Estimated by a model fitted to DFT

C15 MgCu2(100)/rhombohedral NaTlO2(10-14) stack
functional: ML-predicted r2SCAN+rVV10
remark: this method failed a lab check: work of separation
ideal work of separation (W_sep): 1.86 J m-2

C15 PrMg2(111)/cubic LaPt2(111) stack
functional: ML-predicted r2SCAN+rVV10
ideal work of separation (W_sep): 2.45 J m-2

hexagonal NbN(10-10)/hexagonal C(0001) stack
functional: ML-predicted r2SCAN+rVV10
ideal work of separation (W_sep): 0.5 J m-2

R-3m B6P(0001) on Fm-3m ZrO2(111)
functional: ML-predicted r2SCAN+rVV10
ideal work of separation (W_sep): 2.26 J m-2

rhombohedral LaCuO3(10-14)/cubic CoSi2(110) stack
functional: ML-predicted r2SCAN+rVV10
ideal work of separation (W_sep): 4.01 J m-2

rhombohedral Ni3C(11-23)/orthorhombic Ag2O3(010) stack
functional: ML-predicted r2SCAN+rVV10
remark: this method failed a lab check: work of separation
ideal work of separation (W_sep): 4.56 J m-2

δ-Ni2Si(001)/vacancy-ordered double perovskite Cs2ZrCl6(100) stack
functional: ML-predicted r2SCAN+rVV10
remark: this method failed a lab check: work of separation
ideal work of separation (W_sep): 0.35 J m-2

cubic Li3Sb(111)/tetragonal TlSe(100) stack
functional: ML-predicted r2SCAN+rVV10
ideal work of separation (W_sep): 0.81 J m-2

BaO-terminated BaZrO3(001)/Sr(111) interface
functional: ML-predicted r2SCAN+rVV10
remark: this method failed a lab check: a work of adhesion's change between two substrates
separation work: 0.64 J m-2

α-Ti2Se(100)/cubic Mg2Sn(110) stack
functional: ML-predicted r2SCAN+rVV10
remark: this method failed a lab check: work of separation
ideal work of separation (W_sep): 1.7 J m-2

Fm-3m ThGe(100) on Fm-3m Pt(111)
functional: ML-predicted r2SCAN+rVV10
ideal work of separation (W_sep): 3.9 J m-2

P63/mcm Zr5Si3(10-10) on Immm K2PtS2(001)
functional: ML-predicted r2SCAN+rVV10
remark: this method failed a lab check: work of separation
ideal work of separation (W_sep): 0.43 J m-2

orthorhombic P2O5(100)/c-BN(110) stack
functional: ML-predicted r2SCAN+rVV10
ideal work of separation (W_sep): 0.55 J m-2

cubic TaN(100)/cubic LaMg(100) stack
functional: ML-predicted r2SCAN+rVV10
ideal work of separation (W_sep): 1.9 J m-2

orthorhombic MgB4(101)/orthorhombic Na2PtO2(001) stack
functional: ML-predicted r2SCAN+rVV10
ideal work of separation (W_sep): 1.68 J m-2

cubic Sc3InN(110)/trigonal V6C5(0001) stack
functional: ML-predicted r2SCAN+rVV10
ideal work of separation (W_sep): 3.18 J m-2